Machine-learning estimates, not calculations

Compound	Theory	Remark	Result
orthorhombic AlGaN2(010) [wurtzite (10-10)]/trigonal Cs2PtC2(11-20) interface	ML-r2SCAN+rVV10	-	ideal work of separation (W_sep) 0.82 J/m2
hexagonal TaB2(10-11)/rhombohedral LiPb(11-20) interface	ML-r2SCAN+rVV10	-	ideal work of separation (W_sep) 1.5 J/m2
tetragonal TaO2(100)/cubic ZrN(100) interface	ML-r2SCAN+rVV10	-	ideal work of separation (W_sep) 1.37 J/m2
fcc Cu(111)/rhombohedral SnSb2Te4(0001) interface	ML-r2SCAN+rVV10	this method failed a lab check: work of separation	ideal work of separation (W_sep) 1.18 J/m2
hexagonal Pt2Si3(0001)/trigonal Co2AlSi2(11-20) interface	ML-r2SCAN+rVV10	-	ideal work of separation (W_sep) 2.73 J/m2
cubic Rb2PbCl6(111)/zircon-type CaCrO4(100) interface	ML-r2SCAN+rVV10	-	ideal work of separation (W_sep) 0.42 J/m2
I4/mmm In(001) on I4/mcm Mo5Ge3(100)	ML-r2SCAN+rVV10	-	ideal work of separation (W_sep) 1.82 J/m2
Pnma Sb2Se3(101) on Amm2 BaTiO3(010)	ML-r2SCAN+rVV10	-	ideal work of separation (W_sep) 0.52 J/m2
hexagonal Mo2GaC(10-10)/tetragonal Ta2Si(211) interface	ML-r2SCAN+rVV10	-	ideal work of separation (W_sep) 2.98 J/m2
orthorhombic BeSiN2(100)/orthorhombic Sr3Sn2O7(100) interface	ML-r2SCAN+rVV10	-	ideal work of separation (W_sep) 1.65 J/m2
fcc Co(111)/monoclinic Pd5B2(201) interface	ML-r2SCAN+rVV10	-	ideal work of separation (W_sep) 3.51 J/m2
hexagonal Ho(10-10)/orthorhombic Cs2P3(001) interface	ML-r2SCAN+rVV10	this method failed a lab check: work of separation	ideal work of separation (W_sep) 0.47 J/m2
Pm-3m MgPd(100) on Pm-3m YZn(100)	ML-r2SCAN+rVV10	-	ideal work of separation (W_sep) 3.61 J/m2
P63/mmc Tc(0001) on Pm-3n Mo3Ga(110)	ML-r2SCAN+rVV10	-	ideal work of separation (W_sep) 5.18 J/m2
P63/mcm Y5Ge3(10-10) on Fm-3m LaP(100)	ML-r2SCAN+rVV10	this method failed a lab check: work of separation	ideal work of separation (W_sep) 1.7 J/m2
Pm-3m TmTl(110) on Fm-3m RbBr(100)	ML-r2SCAN+rVV10	this method failed a lab check: work of separation	ideal work of separation (W_sep) 0.44 J/m2
tetragonal AlInAs2(100) [zincblende (110)]/rhombohedral B6As(10-11) interface	ML-r2SCAN+rVV10	-	ideal work of separation (W_sep) 2.04 J/m2
tetragonal AgGaS2(110)/chalcopyrite MgGeP2(110) interface	ML-r2SCAN+rVV10	-	ideal work of separation (W_sep) 1.43 J/m2
fcc Ni(110)/δ-Ni2Si(100) interface	ML-r2SCAN+rVV10	-	ideal work of separation (W_sep) 4.67 J/m2
monoclinic TaSb2(001)/antiperovskite Na3OCl(110) interface	ML-r2SCAN+rVV10	this method failed a lab check: work of separation	ideal work of separation (W_sep) 0.96 J/m2
Bi(0001)/Ta3N5(011) interface	ML-r2SCAN+rVV10	this method failed its lab check	separation work 0.64 J/m2
cubic CuI(100)/hexagonal BeO(10-10) interface	ML-r2SCAN+rVV10	-	ideal work of separation (W_sep) 0.43 J/m2
orthorhombic ZrGe2(010)/hexagonal ZrNi3(0001) interface	ML-r2SCAN+rVV10	-	ideal work of separation (W_sep) 3.4 J/m2
cubic ThN(111)/hexagonal Mg(10-11) interface	ML-r2SCAN+rVV10	-	ideal work of separation (W_sep) 1.77 J/m2